According to ML-r²SCAN+rVV10, a-Ga43Sb8Se49 (remark: a learned potential made the glass) has a volumetric mass density of 5.02 g/cm3.
At the ML-HSE06 level, the (10-1) facet of CoGe(BO3)2 (Pc) (from the bulk band edges) shows an ionization potential (IP) of 8.16 eV.
At the ML-r²SCAN+rVV10 level, Cu3Au(111) on SrO(001) (rock salt structure) (remark: this method failed a lab check) shows a work of separation of 0.88 J/m2.
At the ML-r²SCAN+rVV10 with HSE06 band edges level, 1L-MoSSe (S side down) on a NbS2 electrode (remark: this method failed a lab check) shows a Φ_Bn of 1.55 eV.
At the ML-r2SCAN level, a neutral O-site vacancy in AlV5BO9 (R-3c) (under oxygen-rich conditions) shows an E_form of 5.97 eV.
At the ML-HSE06 level, amorphous 23.4Y2O3-43.8SiO2-19.5Sc2O3-13.3Al2O3 (mol%) (remark: a learned potential made the glass) shows a predicted electronic gap counting tail states of 5.54 eV.
According to ML-r²SCAN+U, BaZn2FeHf2O9 (C2) (remark: without LO-TO splitting) has a highest phonon wavenumber at q = 0 (without LO–TO splitting) of 728 cm⁻¹.
According to ML-r2SCAN, Ba3ZnSb2O9 (P-3m1) (remark: without LO-TO splitting) has a highest phonon wavenumber at q = 0 (without LO–TO splitting) of 723 cm⁻¹.
At the ML-r2SCAN level, a CaIn/HfSiO4 gate stack (remark: a learned potential made the glass) shows an unrelaxed W_sep of 2.07 J/m2.
At the ML-r2SCAN level, Ba3Fe2WO9 (P63/mmc) shows an optical permittivity ε_opt of 5.28.
At the ML-r2SCAN level, Tc solute in Ru at 900 K shows a ΔG_seg (bulk → GB) of -0.10 eV.
At the ML-r2SCAN level, Sr4VFe10Ge2B4Pt4 (P-1) shows an intraband plasma frequency of 1.76 eV.
According to ML-r2SCAN, the (11-1) facet of YMoN3 (C2/c) (from the bulk band edges) has an ionization potential (IP) of 5.38 eV.
At the ML-r2SCAN level, Tb3Ga2 (I4/mcm) shows an incompressibility of 64 GPa.
At the ML-r²SCAN+rVV10 level, Co(0001) on SiC(110) (zinc blende structure) (remark: this method failed a lab check) shows a work of separation of 3.54 J/m2.
According to ML-HSE06, NaSnPbI4Br3 (Cmcm) has a predicted band gap E_g of 2.02 eV.